Estimates, from a fitted model

What's the ML-estimated total thermal conductivity of Al2Si0.95Ge0.05O5? It's 12.2 W/(m K).